Rough figures, taken from calculations and perturbed at random

Within approximate HSE06, the C monovacancy with H at an interstitial site as its nearest neighbour in zinc-blende SiC (remark: the atom fills the vacancy) is found to have a ε(+3/+1) − E_V of 0.29 eV.
Within approximate HSE06, substitutional Au on the Si site immediately neighbouring substitutional P on the Si site in silicon (remark: at or just beyond a band edge in HSE06) is found to have a transition level above valence band (+2/+1) of -0.3 eV.
C on O's site next to S on O's site in monoclinic HfO2 was studied in approximate HSE06 (remark: a level of C_O–S_O may be missing), where its thermodynamic +1/0 level above the valence band equals 2.69 eV.
The nearest-neighbour pair of N at a site normally held by O and Zr substituting for Al in α-Al2O3 was studied in approximate HSE06, where its transition level above valence band (-1/-2) equals 7.98 eV.